Estimates for ideal, clean interfaces

Compound  Functional  Remark  Result
NbGa₃(101) on a TbN(100) substrate  surrogate r2SCAN+rVV10  this method failed a lab check: work of separation  work of separation (WoS) 1.86 J m-2
hexagonal CdS(10-10) on a Th₃N₄(01-15) substrate  surrogate r2SCAN+rVV10  -  work of separation (WoS) 0.83 J m-2
Cr₅B₃(112) on an AlTi₄N₃(0001) substrate  surrogate r2SCAN+rVV10  -  work of separation (WoS) 5.43 J m-2
P-62m Pd2Si(10-10) on P6/mmm YGa2(0001)  surrogate r2SCAN+rVV10  -  work of separation (WoS) 3.33 J m-2
SrTiN₂(001) on a Cu₂ZnSnS₄(100) substrate  surrogate r2SCAN+rVV10  -  work of separation (WoS) 0.79 J m-2
ZrSe₃(001) on a PbTe(100) substrate  surrogate r2SCAN+rVV10  -  work of separation (WoS) 0.33 J m-2
TiNiSn(110) on a PbZrO₃(100) substrate  surrogate r2SCAN+rVV10  -  work of separation (WoS) 1.32 J m-2
Ta(110) on a NiS(02-21) substrate  surrogate r2SCAN+rVV10  -  work of separation (WoS) 4.3 J m-2
SrRuO₃(010) on a Na(100) substrate  surrogate r2SCAN+rVV10  -  work of separation (WoS) 2.43 J m-2
P63/mmc PtSn(10-10) on R-3 TiNb3O6(10-11)  surrogate r2SCAN+rVV10  this method failed a lab check: work of separation  work of separation (WoS) 0.81 J m-2
LaRh₂(111) on a Pt₅Se₄(001) substrate  surrogate r2SCAN+rVV10  -  work of separation (WoS) 2.29 J m-2
β-W(100) on a Co₂Si(100) substrate  surrogate r2SCAN+rVV10  -  work of separation (WoS) 6 J m-2
TiSi₂(010) (Cmcm) on a cubic GeTe(110) substrate  surrogate r2SCAN+rVV10  this method failed a lab check: work of separation  work of separation (WoS) 1.8 J m-2
LiZnN(110) on a ZnSe(110) substrate  surrogate r2SCAN+rVV10  -  work of separation (WoS) 0.76 J m-2
DyH₂(111) on a TiSb₂(112) substrate  surrogate r2SCAN+rVV10  -  work of separation (WoS) 1.75 J m-2
Nb(111) on a ZnSe(110) substrate  surrogate r2SCAN+rVV10  this method failed a lab check: work of separation  work of separation (WoS) 2.3 J m-2
Cu₃Al(001) on an Y₅Si₃(10-10) substrate  surrogate r2SCAN+rVV10  -  work of separation (WoS) 2.82 J m-2
SrTl(110) on a LiF(100) substrate  surrogate r2SCAN+rVV10  this method failed a lab check: work of separation  work of separation (WoS) 0.46 J m-2
Hf₃Si₂(111) on a RbLuS₂(10-11) substrate  surrogate r2SCAN+rVV10  this method failed a lab check: work of separation  work of separation (WoS) 1.23 J m-2
YCu₅(10-10) on a KBrO₃(11-20) substrate  surrogate r2SCAN+rVV10  this method failed a lab check: work of separation  work of separation (WoS) 5.83 J m-2
Sr₄P₂O(110) on a NbRuSb(110) substrate  surrogate r2SCAN+rVV10  -  work of separation (WoS) 1.31 J m-2
Re(10-10) on a ZrS₃(001) substrate  surrogate r2SCAN+rVV10  this method failed a lab check: work of separation  work of separation (WoS) 2.24 J m-2
P213 CoSi(100) on Pm-3m ScRh3(100)  surrogate r2SCAN+rVV10  -  work of separation (WoS) 4.34 J m-2
Sr(001)/calcite-type CaCO₃(10−14) stack  surrogate r2SCAN+rVV10  this method failed a lab check: a work of adhesion's change between two substrates  interfacial cleavage energy 0.54 J m-2
Mg(0001)/CrB-type VB(101) stack  surrogate r2SCAN+rVV10  this method has passed no lab check, and failed one on pairs that react  interfacial cleavage energy 2.43 J m-2
Pb(111) on a HgF₂(111) substrate  surrogate r2SCAN+rVV10  this method failed a lab check: work of separation  work of separation (WoS) 1.42 J m-2
Pt(111)/CuAl2-type Ni₂B(112) stack  surrogate r2SCAN+rVV10  this method has passed no lab check, and failed one on pairs that react  interfacial cleavage energy 4.08 J m-2
Im-3m Cs(110) on I-42d CuAlS2(110)  surrogate r2SCAN+rVV10  this method failed a lab check: work of separation  work of separation (WoS) 0.8 J m-2
Cr₃C₂(001) on an AgCl(100) substrate  surrogate r2SCAN+rVV10  this method failed a lab check: work of separation  work of separation (WoS) 1.64 J m-2
Si(111) on a Ca₃SiO(110) substrate  surrogate r2SCAN+rVV10  -  work of separation (WoS) 2.06 J m-2
Zr(0001) on Ta-ended TaN(10−12) (tungsten carbide structure)  surrogate r2SCAN+rVV10  this method has passed no lab check, and failed one on pairs that react  interfacial cleavage energy 3.88 J m-2
YAg(100) on a K₂PtS₂(001) substrate  surrogate r2SCAN+rVV10  this method failed a lab check: work of separation  work of separation (WoS) 0.78 J m-2